Estimated by a model fitted to DFT

3C-SiC [F-43m], Mg on Si's site next to interstitial O / ML-predicted DFT-HSE06 / association energy ((Mg_Si-O_i)^+ formed from Mg_Si^0 + O_i^+, positive = bound): 1.59 eV
monoclinic HfO2 [P21/c], Se on O's site next to a vacancy of O / ML-DFT-HSE06 / association energy ((Se_O-V_O)^+ formed from Se_O^0 + V_O^+, positive = bound): 0.9 eV